Predictions of a model fitted to DFT for real and hypothetical materials

[ML-DFT-HSE06] As2S3 in P-1, interstitial H (remark: further charges may be stable): (+/0) donor level above the valence band = 1.4 eV
[ML-DD-RSH-CAM with spin-orbit coupling] thallium fluoride (TlF3) in #62: estimated band gap Eg = 5.3 eV
[ML-DFT-r2SCAN] ScGaHfO5 in Cmc21, (110) surface: ionization potential (IP) = 6.8 eV
[ML-DFT-HSE06] BaInGe2SbP2 in P2/m, (103) surface, from the bulk band edges: ionization potential (IP) = 4.1 eV
[ML-r2SCAN+rVV10] lithium lead protactinium bromide (Li2PbPaBr8) in #2: ΔHf = -1.5 eV per atom
[ML-DFT-r2SCAN] melt-quenched amorphous Ti0.54Hf0.31Al0.15O1.93 (remark: a learned potential made the glass): total dielectric constant (electronic + ionic) = 22
[ML-r2SCAN+rVV10 with HSE06 band edges] CrSi2-type TaGe2(10-10)/rhombohedral Ga7Te10(01-12) (remark: this method failed a lab check): n-type SBH = 0.9 eV
[ML-DFT-r2SCAN] rhodium germanide (RhGe3) in #136, neutral V_Rh center, Rh-rich: E_f = 2.6 eV
[ML-DFT-r2SCAN] lanthanum phosphide (LaP3) in #194: Drude plasma frequency = 3.0 eV
[ML-DFT-r2SCAN] Zr4VGa3 in I4/mcm, (112) surface: surface energy γ = 1.9 J/m^2
[ML-DFT-r2SCAN] Ba7ThB6O18 in #148: effective mass (holes) = 10 m_0
[ML-DFT-r2SCAN] intermetallic KRh2HgSn5 in #140: estimated band gap Eg = 0.0 eV